trigonal Sc₂SnO₅ (P3)
functional: ML-r2SCAN
bulk modulus: 174 GPa

ThCo2 (Fd-3m)
functional: ML-r2SCAN
bulk modulus: 136 GPa

monoclinic Lu₄Si₉O₃N₁₄ (Cm)
functional: ML-r2SCAN
bulk modulus: 183 GPa

cubic Sc₂BPtS₆ (Fm3̄m)
functional: ML-r2SCAN
bulk modulus: 89 GPa

cubic ZrHfW₄ (F4̄3m)
functional: ML-r2SCAN
bulk modulus: 231 GPa

(BrO2)VF4 (Cc)
functional: ML-r2SCAN+rVV10
bulk modulus: 17 GPa

hexagonal Y₃OsIn₂Ga₃ (P6̄m2)
functional: ML-r2SCAN
bulk modulus: 86 GPa

monoclinic Mn₃In₂Sn₂Sb₄S₁₈ (Cm)
functional: ML-r2SCAN
bulk modulus: 32 GPa

monoclinic BaHfSe₃ (C2/c)
functional: ML-r2SCAN+rVV10
bulk modulus: 46 GPa

tetragonal BaAc₂CaO₅ (I4/mcm)
functional: ML-r2SCAN
bulk modulus: 98 GPa

TiTaCo (Cmmm)
functional: ML-r2SCAN
bulk modulus: 171 GPa

InPSeS3 (P1)
functional: ML-r2SCAN+rVV10
bulk modulus: 22 GPa